Surrogate-model predictions

compound; theory; work of separation W_sep [J m⁻²]
R-3m Sb(0001) on Imm2 Cu2SnTe3(101); ML-predicted r2SCAN+rVV10; 0.5
TiIr3(100) with a PtSn(10-10) overlayer; ML-predicted r2SCAN+rVV10; 3.1